Neural-network predictions (not calculations):

Within ML-DFT (r2SCAN), Bi<sub>4</sub>BeO<sub>9</sub> (P-1) is found to have a predicted E<sub>gap</sub> of 1.40 eV.
The (0001) surface of CaZrTeO<sub>6</sub> (P312) was studied in ML-DFT (r2SCAN), where its ionisation energy equals 5.97 eV.
Within ML-DFT (r2SCAN), MgNi<sub>5</sub>Al<sub>4</sub> (P4/mmm) is found to have a bare plasma frequency ω<sub>pl</sub> of 6.24 eV.
Mn2AlN3 (P3m1) was studied in ML-PBEsol+SOC, where its resistivity ρ at 300 K equals 72 μΩ cm.
2L-VBr<sub>2</sub> was studied in ML-r²SCAN+rVV10 (remark: this method failed a lab check), where its work of adhesion (W<sub>ad</sub>) equals 0.205 J m-2.
a film of tetragonal TiH<sub>2</sub>(101) on face-centered cubic Au(100) was studied in ML-r²SCAN+rVV10 (remark: this method failed a lab check), where its ideal work of separation (W<sub>sep</sub>) equals 2.28 J m-2.
Within ML-DFT (r2SCAN), Ba2YF7 (C2/c) is found to have a conduction-band effective mass of 0.71 m₀.
the β-AlGaO<sub>3</sub>–β-Al<sub>0.75</sub>In<sub>0.5</sub>Ga<sub>0.75</sub>O<sub>3</sub> heterointerface grown on β-AlIn<sub>0.25</sub>Ga<sub>0.75</sub>O<sub>3</sub>(001) was studied in an ML model of a dielectric-dependent hybrid+SOC (remark: this method failed a lab check), where its valence band discontinuity ΔE<sub>v</sub> (positive if higher in β-AlGaO<sub>3</sub>) equals -0.27 eV.
Within ML-r²SCAN with hybrid band edges, the Si<sub>0.7</sub>Zr<sub>0.3</sub>O<sub>1.45</sub>N<sub>0.36</sub>–SiGe interface (remark: a learned potential made the glass; this method failed a lab check) is found to have a conduction band discontinuity ΔE<sub>c</sub> (positive if higher in Si<sub>0.7</sub>Zr<sub>0.3</sub>O<sub>1.45</sub>N<sub>0.36</sub>) of 2.25 eV.
Within ML-DFT (r2SCAN), the (110) surface of Ca4MnIn24Pt12 (I4/mmm) is found to have a work function Φ of 3.96 eV.
BeGeTe2 (R3m) was studied in ML-hybrid DFT (HSE06), where its ΔE<sub>f</sub> equals -0.18 eV/atom.
Y<sub>2</sub>Pt<sub>3</sub>In (P6<sub>3</sub>/mmc) was studied in ML-DFT (r2SCAN), where its bare plasma frequency ω<sub>pl</sub> equals 3.48 eV.
Within ML-r²SCAN+rVV10 with HSE06 band edges, hexagonal Ru(0001)/orthorhombic Sb<sub>2</sub>S<sub>3</sub>(100) (remark: this method failed a lab check) is found to have an n-type Schottky barrier height of 0.89 eV.
Within an ML model of a dielectric-dependent hybrid+SOC, the β-Al<sub>0.75</sub>In<sub>0.25</sub>GaO<sub>3</sub>–β-Al<sub>1.5</sub>In<sub>0.5</sub>O<sub>3</sub> heterointerface grown on β-AlGaO<sub>3</sub>(−201) (remark: this method failed a lab check) is found to have a conduction band discontinuity ΔE<sub>c</sub> (positive if higher in β-Al<sub>1.5</sub>In<sub>0.5</sub>O<sub>3</sub>) of 0.45 eV.
Within ML-r²SCAN with HSE06 band edges, the Pd<sub>3</sub>P/GaAs(001) metal-semiconductor junction (remark: this method failed a lab check) is found to have an n-type Schottky barrier height of 0.72 eV.
Within ML-DFT (r2SCAN), the (001) surface of C13H12O2 (P-1) is found to have an ionisation energy of 5.15 eV.
an orthorhombic CoAsS(120)/cubic BaSnO<sub>3</sub>(100) stack was studied in ML-r²SCAN+rVV10 with HSE06 band edges, where its valence band discontinuity ΔE<sub>v</sub> (positive if higher in CoAsS) equals 0.91 eV.
Within ML-DFT (r2SCAN), Al3Re on amorphous Al2O3 with 2 O/nm² between them (remark: a learned potential made the glass) is found to have a work of adhesion W<sub>ad</sub> for rigid separation of 2.23 J m-2.
Mo2W3O15 (Pbcn) was studied in ML-hybrid DFT (HSE06), where its predicted E<sub>gap</sub> equals 2.77 eV.
amorphous Ti-doped WO<sub>3</sub> (22 cation % Ti) was studied in ML-r²SCAN+rVV10 (remark: a learned potential made the glass), where its E<sub>form</sub> equals -2.41 eV/atom.
Na<sub>2</sub>HgF<sub>4</sub> (I4<sub>1</sub>/amd) was studied in ML-r²SCAN+rVV10, where its shear modulus G equals 17.0 GPa.
Within ML-DFT (r2SCAN), Ir solute in Mo at 400 K is found to have a free energy of solute segregation to grain boundaries of -1.31 eV.
Within ML-r²SCAN+U, Fr<sub>2</sub>KVF<sub>6</sub> (P6<sub>3</sub>) is found to have a predicted E<sub>gap</sub> of 1.97 eV.
Within ML-DFT (r2SCAN), BaLaAlTiO<sub>6</sub> (P4mm) is found to have a conduction-band effective mass of 1.12 m₀.
The (01-12) surface of W<sub>2</sub>Te<sub>3</sub> (R-3) was studied in ML-DFT (r2SCAN), where its work function Φ equals 4.75 eV.
Within ML-r²SCAN and HSE06, BiTa<sub>7</sub>O<sub>19</sub> (Cc) is found to have an ε<sub>∞</sub> of 4.83.
H<sub>i</sub> in Nb<sub>2</sub>Ir<sub>2</sub>GaSb (I-42d) (in the growth regime where the defect forms most readily) was studied in ML-r²SCAN with HSE06 band edges (remark: further charges may be stable), where its defect formation energy with E<sub>F</sub> halfway between the VBM and CBM equals 1.06 eV.
CsCdDyO4 (P21/m) was studied in ML-hybrid DFT (HSE06) (remark: 4f levels left out), where its predicted E<sub>gap</sub> equals 3.43 eV.
Within ML-revTPSS, Ca<sub>9</sub>Al<sub>9</sub>In<sub>2</sub>Pd<sub>4</sub> (Immm) is found to have a ΔE<sub>f</sub> of -0.54 eV/atom.
amorphous Ga-Zn-Sn-O (cation ratio Ga:Zn:Sn = 50:34:16) was studied in ML-DFT (r2SCAN) (remark: a learned potential made the glass), where its dielectric constant κ (static) equals 12.7.
Within ML-DFT (r2SCAN), the (111) surface of ZnTa2N4 (Fd-3m) is found to have an ionisation energy of 3.98 eV.
Within ML-DFT (r2SCAN), BaIn<sub>2</sub>O<sub>4</sub> (Pnma) is found to have an ε(0) of 14.2.